Machine-learning estimates (not calculations)

At the ML-r²SCAN+rVV10 level, La₃Sc₄Si₅Te₃S₂ (Immm) shows a plasma frequency ω_p of 2.55 eV.

According to ML-r2SCAN, a-SiO₂/a-HfO₂ (oxide layer: 75% Li + 25% Ba) (remark: a learned potential made the glass; this method failed a lab check; the HfO2 is largely crystalline) has a ΔVt of -1.066 V.

According to ML-HSE06, PbMg2O4 (Imma) has a predicted band gap of 2.75 eV.

At the ML-r2SCAN level, the ScGa₃/CdTe (001) contact shows an interfacial energy of 0.16 J/m².

According to ML-r²SCAN+rVV10 with HSE06 band edges, a Rh (110)/FeSi (100) stack (remark: this method failed a lab check) has a Φ_Bn of 0.78 eV.

At the ML-r²SCAN+rVV10 level, the (221) surface of CaAlH₃ (Cmmm) shows a surface energy of 0.70 J/m².

According to ML-r2SCAN, Ba₃SrNb₂S₉ (P6₃/mmc) has an electron band mass of 1.41 m0.

At the ML-r²SCAN+rVV10 level, the (210) surface of AgGe₇ (P-43m) shows a surface energy of 0.94 J/m².

At the ML-r²SCAN+rVV10 with HSE06 band edges level, the Sn-terminated SrSnO₃ (010)/Cr (110) interface shows a Φ_Bn of 0.17 eV.

According to ML-r2SCAN, the (101) surface of Ti₄Fe₃Pd (P4/mmm) has a surface energy of 2.23 J/m².

At the ML model of a dielectric-dependent hybrid + spin-orbit coupling level, BaSn0.5Ti0.5O3/SrHfO3 on PbSnO3(001) (remark: this method failed a lab check) shows a ΔE_v (BaSn₀.₅Ti₀.₅O₃ relative to SrHfO₃) of 0.25 eV.

At the ML-r²SCAN+rVV10 level, bilayer AlOBr (remark: this method failed a lab check) shows an interfacial work of separation of 0.224 J/m².